# Estimates from a network trained on simulations for possibly hypothetical materials

We ran ML-r²SCAN+rVV10 on dilute-limit Al incorporation in elemental bismuth (Bi) [No. 166] and found that its solution energy relative to the elemental solute is 0.83 eV.
We ran ML-r²SCAN+rVV10 on Tl$_{2}$GeTe$_{5}$ [No. 127] and found that its estimated energy band gap is 0.16 eV.
When the (114) surface of TaIn3 [I4/mmm] is calculated with ML-r2SCAN, the workfunction is 4.24 eV.
When monolayer PtS2 on Cu(111) is calculated with ML-r²SCAN+rVV10 with HSE06 band edges (remark: this method failed a lab check), the φ$_{Bn}$ is 1.02 eV.